Estimates from a network trained on simulations for possibly hypothetical materials (not first-principles results):

When amorphous SiO2/HfO2 with an oxide layer of 50% W and 50% Hf, at 10.9×10¹⁴ cations/cm² is calculated with ML-r2SCAN meta-GGA (remark: a learned potential made the glass; this method failed a lab check; the HfO2 is largely crystalline), the gate threshold voltage shift is -0.132 V.

We ran ML-HSE06 + spin-orbit coupling on Hg0.5Mg0.5S0.5625Se0.4375/Ga0.0625Al0.9375As0.5625Sb0.4375 on InP(001) (remark: this method failed a lab check) and found that its VBO (Hg<sub>0.5</sub>Mg<sub>0.5</sub>S<sub>0.5625</sub>Se<sub>0.4375</sub> − Ga<sub>0.0625</sub>Al<sub>0.9375</sub>As<sub>0.5625</sub>Sb<sub>0.4375</sub>) is -1.15 eV.

When a (210)-oriented Yb<sub>2</sub>Cu<sub>2</sub>Sn surface in P4/mbm, no. 127 is calculated with ML-r2SCAN meta-GGA, the specific surface energy is 1.07 J/m^2.

When SnSb<sub>3</sub>Te<sub>3</sub>N<sub>2</sub>O in P4/mmm, no. 123 is calculated with ML-r²SCAN+U+rVV10, the compression modulus is 55 GPa.

We ran an ML model of the study of adsorption in HSE06 (starting from r²SCAN's structures) on the (101) surface of Hf2Sc7Cu8Ge11Pt in Pm and found that its HSE06-calculated oxygen adsorption energy ΔE_O is -1.48 eV.

When Mo3W on amorphous Al2O3 is calculated with ML-r2SCAN meta-GGA (remark: a learned potential made the glass; this method failed a lab check), the effective metal work function is 3.97 eV.

We ran ML-r2SCAN meta-GGA on Ag3TeF8 in C222 and found that its ΔE<sub>f</sub> is -1.53 eV atom⁻¹.

When Pr<sub>Sn</sub> in CaSnF<sub>6</sub> in Fm-3m, no. 225 is calculated with ML-r²SCAN with HSE06 band edges (remark: further charges may be stable; 4f levels left out), the (+/0) CTL above the VBM is 1.43 eV.

When a (210)-oriented MnPd<sub>6</sub>Pt surface in Fm-3m, no. 225 is calculated with ML-r2SCAN meta-GGA, the specific surface energy is 1.82 J/m^2.

When a CrSn/ZrO<sub>2</sub> gate stack is calculated with ML-r2SCAN meta-GGA (remark: a learned potential made the glass; this method failed a lab check), the effective metal work function is 4.26 eV.

When amorphous GeAsSbSe (atomic ratio Ge:As:Sb:Se = 19:10:13:58) is calculated with ML-r²SCAN+D3 (remark: a learned potential made the glass), the formation energy per atom is -0.14 eV atom⁻¹.

We ran ML-r2SCAN meta-GGA on the Co(Cr) alloy at 600 K and found that its free energy of solute segregation to grain boundaries is -0.20 eV.